Provenance: each value below was estimated by a machine-learned model emulating the named method, and none was calculated or measured. Some random noise has been added.

The estimated r2SCAN relaxed separation energy per unit area for V-terminated SrVO3(001) (cubic perovskite type) coated with Mo(110), with B at 4.6 atoms per nm² at the boundary (remark: not checked against measurements) is about 2.1 J/m2.
At the estimated HSE06 level, the overall binding energy for the NBeV complex in Ge (remark: all defects neutral) is 2.3 eV.
At the estimated r2SCAN level, the interfacial work of separation for a film of Os(0001) on W-terminated WC(0001) (tungsten carbide type) with Si at a dose of 5.7e14 cm^-2 at the interface (remark: not checked against measurements) is 3.2 J/m2.
Estimated r2SCAN puts the segregation energy (best interface site versus semiconductor bulk, negative values favour pile-up) for one Sc atom in an interstitial position at the interface of Ge(001) with an overlayer of YGa6 (remark: an idealized interface) at about -1.3 eV.
The estimated HSE06 value of the incremental binding energy (separate cluster and interstitial minus the combined complex, all neutral) for a single Pt interstitial added to a vacancy decorated with four Sb on adjacent substitutional sites in germanium is 2.0 eV.
Going by estimated r2SCAN, the relaxed separation energy per unit area for the RuAl(110)-on-SrHfO3(001) (orthorhombic perovskite type) interface carrying 1.1e15 S atoms per square centimetre (remark: not checked against measurements) should be 0.1 J/m2.
We consider Pb(111) deposited over 10.7 atoms/nm² of Si on Ti-terminated Ti5Si3(10-11) (Mn5Si3 type) (remark: this method has passed no lab check, and failed one on pairs that react), for which the estimated r²SCAN+rVV10 film-substrate work of separation (including relaxation, with the impurity remaining on the surface where it is more stable) is 1.2 J/m2.
